Estimated by a model fitted to DFT

{"compound": "monoclinic HfO₂", "system": "tin dopant on a hafnium site adjacent to a carbon dopant on a hafnium site", "method": "ML-predicted HSE06 hybrid DFT", "pairing energy (positive = bound) for Fermi level at the host's own trapped hole's level [eV]": 0.42}
{"compound": "c-Si", "system": "interstitial vanadium atom adjacent to a substitutional sulfur dopant", "method": "ML-estimated HSE06 hybrid DFT", "pairing energy (positive = bound) for EF at the VBM [eV]": -0.23}
{"compound": "4H-SiC", "space_group": "P63mc", "system": "Sc on C's site next to Ti on Si's site", "method": "ML-predicted HSE06 hybrid DFT", "pairing energy (positive = bound) for (Sc_C-Ti_Si)′ from Sc_C′ + Ti_Si× [eV]": 0.67}